Surrogate-model predictions

{"formula": "romarchite (SnO)", "case": "Ta_{Sn}–W_{Sn}", "xc": "surrogate HSE06", "binding energy (Ta_{Sn}⁺ + W_{Sn}²⁺ ⇌ (Ta_{Sn}-W_{Sn})³⁺, positive = bound) [eV]": -0.4}
{"formula": "zinc-blende BAs", "sg": "F-43m, no. 216", "case": "migration of the tantalum interstitial, 1+ charge state", "xc": "ML-r2SCAN", "migration barrier [eV]": 2.57}
{"formula": "GaAs", "case": "Mn_{Ga}–Mn_{i}", "xc": "ML-HSE06", "binding energy (EF at the VBM, positive = bound) [eV]": 0.87}
{"formula": "CuAu-type InGaAs2", "case": "Sr_{Ga}–Ta_{In}, modeled as an ordered alloy", "xc": "ML-estimated HSE06", "remark": "shallow levels aren't counted", "charge-state transition level (0/+) referenced to the VBM [eV]": 0.6}
{"formula": "AlAs", "sg": "F-43m", "case": "N migration by the vacancy mechanism, zinc-blende, on As's site, paired with a vacancy of As, charge +3", "xc": "ML-estimated HSE06", "migration barrier [eV]": 2.14}
{"formula": "polar orthorhombic HfO2", "sg": "Pca21, no. 29", "case": "K_{Hf}–Ti_{Hf}", "xc": "estimated HSE06", "remark": "shallow levels aren't counted", "charge-state transition level (-/0) referenced to the VBM [eV]": 1.05}
{"formula": "monoclinic ZrO2", "case": "Se_{O}–Y_{Zr}", "xc": "ML-HSE06", "binding energy (Se_{O}⁴⁺ + Y_{Zr}⁺ ⇌ (Se_{O}-Y_{Zr})⁵⁺, positive = bound) [eV]": 1.22}
{"formula": "ZrSiO4", "sg": "I41/amd", "case": "La on Zr's site next to Sn on Zr's site", "xc": "estimated HSE06", "binding energy (La_{Zr}⁰ + Sn_{Zr}⁺ ⇌ (La_{Zr}-Sn_{Zr})⁺, positive = bound) [eV]": 0.18}
{"formula": "θ-Al2O3", "sg": "C2/m, no. 12", "case": "migration of the nitrogen interstitial, 3+ charge state", "xc": "ML-r2SCAN", "migration barrier [eV]": 1.22}
{"formula": "ZnSe", "case": "Sr_{Zn}–Ta_{Zn}", "xc": "estimated HSE06", "remark": "shallow levels aren't counted", "charge-state transition level (0/+) referenced to the VBM [eV]": 2.24}
{"formula": "low quartz (SiO2)", "case": "Nb_{Si}–H_{i}", "xc": "estimated HSE06", "binding energy (neutral defects, positive = bound) [eV]": 2.48}
{"formula": "diamond (C)", "case": "Pt_{C}–Mn_{i}", "xc": "ML-HSE06", "binding energy (Pt_{C}⁰ + Mn_{i}⁺ ⇌ (Pt_{C}-Mn_{i})⁺, positive = bound) [eV]": 3.36}
{"formula": "AlN", "case": "Ba_{Al}–Y_{Al}", "xc": "ML-predicted HSE06", "binding energy (neutral defects, positive = bound) [eV]": 0.15}
{"formula": "hafnon (HfSiO4)", "case": "P_{Si}–Re_{Hf}", "xc": "ML-HSE06", "remark": "shallow levels aren't counted", "charge-state transition level (0/+) referenced to the VBM [eV]": 4.88}
{"formula": "zinc-blende InP", "sg": "F-43m", "case": "La on In's site next to Zr on In's site", "xc": "ML-estimated HSE06", "binding energy (La_{In}⁰ + Zr_{In}⁺ ⇌ (La_{In}-Zr_{In})⁺, positive = bound) [eV]": 0.03}
{"formula": "hexagonal La2O3", "sg": "P-3m1, no. 164", "case": "Co_{i}–O_{i}", "xc": "estimated HSE06", "binding energy (Co_{i}⁺ + O_{i}²⁻ ⇌ (Co_{i}-O_{i})⁻, positive = bound) [eV]": 0.68}